Surrogate-model predictions

Within estimated r2SCAN+rVV10, Fm-3m Ca(110) on R-3c Zr3O(10-11) is found to have an ideal work of separation (W_sep) of 1.87 J m-2.
Ti₅Al₂C₃(0001) [R3̄m] covered by MnIr(112) [P4/mmm] was studied in estimated r2SCAN+rVV10, where its ideal work of separation (W_sep) equals 4.56 J m-2.